Surrogate-model predictions

estimated r2SCAN+rVV10 gives P6322 Ni3N(0001) on P6/mmm VB2(10-11) a separation work of 4.21 J m-2.